Machine-learning estimates, not calculations

According to ML-predicted HSE06, a pair made of Cu at an interstitial site and an I-on-O substitution in monoclinic hafnium(IV) oxide has a binding energy (positive if they attract) (Fermi level at the host's own trapped hole's level) of -2.32 eV.
According to ML-predicted HSE06, a pair made of a native N interstitial and a C-on-N substitution in AlN (aluminium nitride) (remark: shallow levels aren't counted) has a transition level above valence band (+1/0) of 1.75 eV.
At the estimated HSE06 level, a pair made of a native Ga interstitial and a F-on-O substitution in β-gallium sesquioxide (C2/m, No. 12) (remark: shallow levels aren't counted) shows a transition level below conduction band (+4/+2) of 1.14 eV.
According to surrogate HSE06, a vacancy of O next to interstitial K in alpha-Al2O3 (R-3c) has a binding energy (positive if they attract) (v_O(-1) + K_i(+1) → v_O–K_i(0)) of 2.32 eV.
At the ML-predicted HSE06 level, a pair made of antisite Si on the C sublattice and a Se-on-C substitution in 4H-carborundum shows a binding energy (positive if they attract) (Fermi level at mid-gap) of -0.02 eV.
At the ML-predicted r²SCAN level, vacancy-mediated Re diffusion on the Zr sublattice in tetragonal zirconium(IV) oxide (P42/nmc, No. 137) (charge state -1) shows a migration barrier of 3.64 eV.
At the ML-HSE06 level, a pair made of N at an interstitial site and a Mg-on-Si substitution in HfSiO4 (hafnium(IV) silicate) (I41/amd, No. 141) shows a binding energy (positive if they attract) (Mg_Si(-2) + N_i(+2) → Mg_Si–N_i(0)) of 2.8 eV.
At the surrogate HSE06 level, a pair made of K at an interstitial site and a Mg-on-Ge substitution in rutile germanium(IV) oxide shows a binding energy (positive if they attract) (between neutral defects) of 3.8 eV.
At the ML-HSE06 level, a pair made of F at an interstitial site and F at an interstitial site in GaAs (gallium monoarsenide) shows a binding energy (positive if they attract) (between neutral defects) of 1.24 eV.
According to ML-r²SCAN, vacancy-mediated Ru diffusion on the C sublattice in diamond-cubic carbon (Fd-3m, No. 227) (charge state 0) has a migration barrier of 7.95 eV.
According to ML-estimated HSE06, a pair made of a Sn-on-Ge substitution and a Br-on-Si substitution in zinc-blende SiGe (F-43m, No. 216) (alloy in an ordered configuration) (remark: shallow levels aren't counted) has a transition level below conduction band (+3/+1) of 0.92 eV.
According to surrogate HSE06, a pair made of a native O interstitial and Fe at an interstitial site in cubic scandium sesquioxide (remark: shallow levels aren't counted) has a transition level below conduction band (+4/+3) of 5.59 eV.